ML-r2SCAN+rVV10 with HSE06 band edges gives monolayer MoSe2 on 1T-TaS2 (remark: this method failed a lab check) an n-type Schottky barrier height of 1.27 eV.
ML-r2SCAN+rVV10 with HSE06 band edges gives the Ir (100)/monolayer SnS contact (remark: this method failed a lab check) an n-type Schottky barrier height of 0.80 eV.
ML-r2SCAN+rVV10 with HSE06 band edges gives the Pt$_{3}$Sn (111)/monolayer ZrS$_{3}$ contact (remark: this method failed a lab check) an n-type Schottky barrier height of 0.22 eV.
ML-r2SCAN+rVV10 with HSE06 band edges predicts that the Sb (0001)/monolayer ZrSe$_{2}$ contact (remark: this method failed a lab check) has an n-type Schottky barrier height of 0.21 eV.
ML-r2SCAN+rVV10 with HSE06 band edges predicts that monolayer PdSe2 on Ag(110) (remark: this method failed a lab check) has an n-type Schottky barrier height of 0.69 eV.
ML-r2SCAN+rVV10 with HSE06 band edges predicts that the Cu (111)/monolayer ZrNCl contact (remark: this method failed a lab check) has an n-type Schottky barrier height of 0.20 eV.
ML-r2SCAN+rVV10 with HSE06 band edges gives the RhTe$_{2}$/monolayer MoSSe (Se side down) contact (remark: this method failed a lab check) an n-type Schottky barrier height of 1.19 eV.
ML-r2SCAN+rVV10 with HSE06 band edges gives the ZrSiS/monolayer ZrS$_{3}$ contact (remark: this method failed a lab check) an n-type Schottky barrier height of 0.24 eV.
ML-r2SCAN+rVV10 with HSE06 band edges predicts that the ZrSiS/monolayer phosphorene contact (remark: this method failed a lab check) has an n-type Schottky barrier height of 0.85 eV.
ML-r2SCAN+rVV10 with HSE06 band edges predicts that the In (101)/monolayer WSe$_{2}$ contact (remark: this method failed a lab check) has an n-type Schottky barrier height of 0.52 eV.
ML-r2SCAN+rVV10 with HSE06 band edges predicts that the RuAl (110)/monolayer SnSe contact (remark: this method failed a lab check) has an n-type Schottky barrier height of 0.69 eV.
ML-r2SCAN+rVV10 with HSE06 band edges predicts that the Cd (0001)/monolayer SnS contact (remark: this method failed a lab check) has an n-type Schottky barrier height of 0.73 eV.